# Output of a DFT surrogate (not calculations)

GaS in P-6m2, As_S by ML-HSE06 (remark: further charges may be stable) => trap depth Ec − Et (0/-) 1.9 eV
AgBiSn2S4 in P2/m by ML-r2SCAN => lattice vibrational free energy at 600 K -216 meV/atom
BaPr3Cu3B2S6O4 in Cm by ML-r2SCAN shifted to the HSE06 gap => absorption threshold for vertical transitions at α = 1 μm⁻¹ 3.1 eV
ScMn2Tl3TeCl8 in P1 by ML-r2SCAN => Debye temp. 159 K
orthorhombic antiperovskite Ba3GeO(010)/orthorhombic Ag2BaSnS4(001) interface by ML-r2SCAN+rVV10 with HSE06 band edges => conduction band offset (film relative to the substrate) 0.3 eV
Cu4Au2GaSi in C2/m by ML-r2SCAN => interband imaginary permittivity ε″ at 0.5 eV 73
CaMg14NiO16 in P4/mmm by ML-r2SCAN => polaron binding energy for holes 387 meV
Ir2VSn in I4/mmm by ML-r2SCAN => lowest plasmon frequency 17 eV